Ru6Fe7B8 (space group Immm) | ML-r2SCAN | elastic shear modulus 121 GPa